Au4 Cu5 P2 Sr3 (Cmmm, No. 65)
functional: ML-r2SCAN
product of resistivity and mean free path: 26 ×10⁻¹⁶ Ω m²